# Properties predicted by machine learning for real and hypothetical materials (not calculations)

compound & theory & work per unit area to rigidly separate the interface [J m⁻²] \\
\hline
monolayer MoSi2N4 on Fe(110) & ML-r²SCAN+rVV10 & 0.44 \\